Neither calculated nor measured, every value below is a machine-learned model's estimate of what the named method would find. Some random noise has been added.

Using ML-HSE06, we find that the complex binding energy (positive = bound) for neutral pair from neutral constituents for the (Be_Si + S_Ge) complex in zinc blende SiGe (chemically ordered alloy) is 2.7 eV.
Note on a single Cu interstitial added to a dopant-vacancy complex of composition Te2V in diamond cubic Si (Fd-3m): interstitial detachment energy (cost of moving the added interstitial far from the cluster, all species neutral) with ML-HSE06 is about 2.9 eV.
The short answer is that the ML-HSE06 complex binding energy (neutral pair from neutral constituents, isolated defects minus complex) for interstitial Cl paired with interstitial Ru (Cl_i–Ru_i) in germanium (Ge) is 0.5 eV.
In the ML-HSE06 description of the dopant-decorated vacancy Sn2B2V in silicon, the total complex binding energy (summed formation energies of the neutral constituents minus that of the neutral cluster) is 3.3 eV.
Note on the O_Si–Y_Ge center in zinc blende SiGe (chemically ordered alloy): association energy for neutral pair from neutral constituents (> 0 is attractive) with ML-HSE06 is 3.8 eV.
Using ML-HSE06, we find that the binding energy (positive if they attract) (between neutral defects) for a Nb–Ni defect pair (Nb<sub>i</sub>–Ni<sub>Ge</sub>) in diamond-cubic Ge is 2.0 eV.
